# Output of a DFT surrogate for real and hypothetical materials (not simulated directly)

Q: What does ML-r2SCAN+rVV10 with HSE06 band edges give for rhombohedral Al6Ge5(10-11) covered by rhombohedral RbSmO2(10-14) (remark: 4f levels left out)?
A: The VBO (film − the substrate) is -3.27 eV.

Q: What does ML-r2SCAN+rVV10 with HSE06 band edges give for R-3m TlSbTe2(0001) on F-43m InP(100), fit 2?
A: The VBO (film − the substrate) is 0.46 eV.

Q: What does ML-r2SCAN+rVV10 with HSE06 band edges give for R-3m Bi2Se3(0001) on P4mm BaTiO3(110), fit 2?
A: The VBO (film − the substrate) is 1.11 eV.

Task: estimate the ML-r2SCAN+rVV10 with HSE06 band edges result for cubic IrP3(110) covered by columbite-type CaNb2O6(110).
Answer: VBO (film − the substrate) -4.38 eV

Task: estimate the ML-r2SCAN+rVV10 with HSE06 band edges result for R-3m Th3N4(0001) on P42/mmc PtS(110).
Answer: VBO (film − the substrate) -0.05 eV

Q: What does ML-r2SCAN+rVV10 with HSE06 band edges give for tetragonal SnO2(100) covered by orthorhombic ZnAs(010)?
A: The VBO (film − the substrate) is 3.22 eV.

Q: What does ML-r2SCAN+rVV10 with HSE06 band edges give for cubic GaAs(110) covered by cubic ThO2(111)?
A: The VBO (film − the substrate) is -3.15 eV.

Q: What does ML-r2SCAN+rVV10 with HSE06 band edges give for hexagonal WSe2(0001) covered by cubic CsF(110)?
A: The VBO (film − the substrate) is -2.04 eV.

Task: estimate the ML-r2SCAN+rVV10 with HSE06 band edges result for InSe(0001) (P-6m2) covered by tetragonal K2PdCl4(100).
Answer: VBO (film − the substrate) -0.24 eV

Task: estimate the ML-r2SCAN+rVV10 with HSE06 band edges result for hexagonal LaSeF(10-12) covered by monoclinic ScTaO4(110).
Answer: VBO (film − the substrate) -2.53 eV

Q: What does ML-r2SCAN+rVV10 with HSE06 band edges give for cubic Xe(110) covered by cubic Mg2Ge(110)?
A: The VBO (film − the substrate) is 4.76 eV.

Task: estimate the ML-r2SCAN+rVV10 with HSE06 band edges result for trigonal CaZn2P2(0001) covered by orthorhombic Al4CO4(010).
Answer: VBO (film − the substrate) -3.22 eV

Q: What does ML-r2SCAN+rVV10 with HSE06 band edges give for orthorhombic CaSO4(100) covered by cubic Sc4C3(100)?
A: The VBO (film − the substrate) is 5.85 eV.

Task: estimate the ML-r2SCAN+rVV10 with HSE06 band edges result for GaSe(0001) (P6_3/mmc) covered by orthorhombic Ba3P4(010).
Answer: VBO (film − the substrate) 1.26 eV

Q: What does ML-r2SCAN+rVV10 with HSE06 band edges give for P63/mmc AgCoO2(0001) on P42/mnm ZnF2(101), fit 3?
A: The VBO (film − the substrate) is 3.85 eV.

Q: What does ML-r2SCAN+rVV10 with HSE06 band edges give for cubic RbF(100) covered by cubic CdTe(100)?
A: The VBO (film − the substrate) is 4.05 eV.

Task: estimate the ML-r2SCAN+rVV10 with HSE06 band edges result for P-3m1 SnS2(0001) on R-3m RbDyO2(0001) (remark: 4f levels left out).
Answer: VBO (film − the substrate) -1.34 eV

Task: estimate the ML-r2SCAN+rVV10 with HSE06 band edges result for cubic HgF2(100) covered by cubic SnF3(100).
Answer: VBO (film − the substrate) 1.00 eV

Task: estimate the ML-r2SCAN+rVV10 with HSE06 band edges result for cubic InAs(110) covered by TiO2(100) (P4_2/mnm).
Answer: VBO (film − the substrate) -2.64 eV

Q: What does ML-r2SCAN+rVV10 with HSE06 band edges give for cubic InSb(100) covered by orthorhombic AlInN2(100) [wurtzite (11-20)]?
A: The VBO (film − the substrate) is -1.66 eV.

Task: estimate the ML-r2SCAN+rVV10 with HSE06 band edges result for cubic CdS(110) covered by Th3P4-type Th3Sb4(110).
Answer: VBO (film − the substrate) 1.80 eV

Task: estimate the ML-r2SCAN+rVV10 with HSE06 band edges result for Fm-3m NaCl(100) on Fm-3m SrTe(100).
Answer: VBO (film − the substrate) -3.56 eV

Task: estimate the ML-r2SCAN+rVV10 with HSE06 band edges result for Pn-3m SiC2N4(110) on I4/mmm Ba2SnO4(001), fit 2.
Answer: VBO (film − the substrate) -1.77 eV

Q: What does ML-r2SCAN+rVV10 with HSE06 band edges give for cubic Cu3NbSe4(100) covered by tetragonal SnF4(001)?
A: The VBO (film − the substrate) is -5.06 eV.